Rough figures, taken from calculations and perturbed at random

Calculations on Si substituting for Hf adjacent to one Al atom in place of a host Hf atom in HfZrO4 [Pc] (an ordered alloy) with approximate HSE06 (remark: the host may rearrange around Al_Hf–Si_Hf(+1); the host may rearrange around Al_Hf–Si_Hf(+2)) yield a position of the +2/+1 level above the VBM of 0.69 eV.